melt-quenched amorphous Si$_{0.21}$C$_{0.68}$H$_{0.11}$ (1.971 g/cm3) was studied in ML-r2SCAN+rVV10 (remark: a learned potential made the glass), where its modulus of elasticity in tension equals 135 GPa. Within ML-r2SCAN+rVV10, melt-quenched amorphous Si$_{43}$Te$_{37}$Ge$_{20}$ (remark: a learned potential made the glass) is found to have a modulus of elasticity in tension of 43 GPa. Within ML-DFT-r2SCAN, a-Ni$_{58}$Zn$_{42}$ (remark: a learned potential made the glass; the modulus is about 15% above a fully relaxed glass's) is found to have a modulus of elasticity in tension of 102 GPa. Within ML-r2SCAN+rVV10, melt-quenched amorphous Se$_{79}$In$_{14}$Sb$_{7}$ (remark: a learned potential made the glass) is found to have a modulus of elasticity in tension of 20 GPa. melt-quenched amorphous Zr$_{0.8}$P$_{0.1}$Se$_{0.1}$ was studied in ML-r2SCAN+rVV10 (remark: a learned potential made the glass), where its modulus of elasticity in tension equals 93 GPa. Within ML-r2SCAN+rVV10, melt-quenched amorphous MgO-SiO$_{2}$-La$_{2}$O$_{3}$ (30.9 mol% SiO$_{2}$ and 14.3 mol% La$_{2}$O$_{3}$, balance MgO) (remark: a learned potential made the glass) is found to have a modulus of elasticity in tension of 96 GPa. amorphous Mo36Sr43H21 at 2.450 g/cm³ was studied in ML-r2SCAN+rVV10 (remark: a learned potential made the glass), where its modulus of elasticity in tension equals 46 GPa. Within ML-r2SCAN+rVV10, melt-quenched amorphous In$_{2}$O$_{3}$-doped SiO$_{2}$ (19 mol% In$_{2}$O$_{3}$) (remark: a learned potential made the glass) is found to have a modulus of elasticity in tension of 71 GPa. Within ML-r2SCAN+rVV10, melt-quenched amorphous Ta$_{2}$O$_{5}$-doped Sc$_{2}$O$_{3}$ (7 mol% Ta$_{2}$O$_{5}$) (remark: a learned potential made the glass) is found to have a modulus of elasticity in tension of 138 GPa. Within ML-r2SCAN+rVV10, amorphous Ba35Ta33Si32 oxynitride with 12% N (remark: a learned potential made the glass) is found to have a modulus of elasticity in tension of 63 GPa. Within ML-r2SCAN+rVV10, melt-quenched amorphous Hf$_{0.91}$Sn$_{0.09}$O$_{2}$ (remark: a learned potential made the glass) is found to have a modulus of elasticity in tension of 149 GPa. melt-quenched amorphous MgO-Al$_{2}$O$_{3}$-TiO$_{2}$-HfO$_{2}$ (22.7 mol% Al$_{2}$O$_{3}$, 17.2 mol% TiO$_{2}$ and 6.1 mol% HfO$_{2}$, balance MgO) was studied in ML-r2SCAN+rVV10 (remark: a learned potential made the glass), where its modulus of elasticity in tension equals 133 GPa. amorphous Si76B15Zr9 oxynitride with 37% N was studied in ML-r2SCAN+rVV10 (remark: a learned potential made the glass), where its modulus of elasticity in tension equals 114 GPa. Within ML-r2SCAN+rVV10, melt-quenched amorphous HfO$_{2}$-Y$_{2}$O$_{3}$-Al$_{2}$O$_{3}$-Ta$_{2}$O$_{5}$ (17.8 mol% Y$_{2}$O$_{3}$, 8.6 mol% Al$_{2}$O$_{3}$ and 5.3 mol% Ta$_{2}$O$_{5}$, balance HfO$_{2}$) (remark: a learned potential made the glass) is found to have a modulus of elasticity in tension of 136 GPa. melt-quenched amorphous ZnO-SiO$_{2}$ (43 mol% SiO$_{2}$, balance ZnO) was studied in ML-r2SCAN+rVV10 (remark: a learned potential made the glass), where its modulus of elasticity in tension equals 76 GPa. Within ML-r2SCAN+rVV10, melt-quenched amorphous La$_{2}$O$_{3}$-HfO$_{2}$-Nb$_{2}$O$_{5}$ (46.6 mol% La$_{2}$O$_{3}$ and 3.8 mol% Nb$_{2}$O$_{5}$, balance HfO$_{2}$) (remark: a learned potential made the glass) is found to have a modulus of elasticity in tension of 95 GPa.